# A fitted model's guesses for materials that may not exist (not calculations)

At the ML-r²SCAN level, monoclinic Sr8Ta2Ni2C3 (C2/m) shows an unscreened plasma frequency of 2.0 eV.
At the ML-r2SCAN+rVV10 level, hexagonal Sc2YTe4 (P63/mmc) shows an unscreened plasma frequency of 2.2 eV.
According to ML-r²SCAN, orthorhombic MoMnRuIr5 (Amm2) has an unscreened plasma frequency of 3.8 eV.
At the ML-r²SCAN level, trigonal HfTiNbB3Rh3 (P3m1) shows an unscreened plasma frequency of 3.5 eV.
According to ML-r²SCAN, hexagonal W5Ge3N (P63/mcm) has an unscreened plasma frequency of 3.5 eV.
At the ML-r²SCAN level, orthorhombic MgPd2Al (Pnma) shows an unscreened plasma frequency of 5.7 eV.
At the ML-r²SCAN level, TiRhAl (Pbcm) shows an unscreened plasma frequency of 2.1 eV.
According to ML-r²SCAN, GaSc2In3 (P4/mmm) has an unscreened plasma frequency of 4.8 eV.
According to ML-r²SCAN, tetragonal ScTi3Pt12 (P4/mmm) has an unscreened plasma frequency of 2.6 eV.
At the ML-r²SCAN level, cubic Cu3Sb2Pt3Rh4 (Fm-3m) shows an unscreened plasma frequency of 4.0 eV.
According to ML-r²SCAN, rhombohedral Ba2Pt6GeB (R-3m) has an unscreened plasma frequency of 3.2 eV.
At the ML-r²SCAN level, orthorhombic PtCrGa2 (Pnma) shows an unscreened plasma frequency of 2.5 eV.
At the ML-r²SCAN level, monoclinic B2SbPt8Au (C2/c) shows an unscreened plasma frequency of 3.8 eV.
According to ML-r²SCAN, orthorhombic Zr4InSnN (Cmcm) has an unscreened plasma frequency of 2.1 eV.
At the ML-r²SCAN level, orthorhombic Sr3AlGa2Pd3 (Cmme) shows an unscreened plasma frequency of 3.4 eV.
According to ML-r²SCAN, tetragonal ThPtGa3 (I4mm) has an unscreened plasma frequency of 4.2 eV.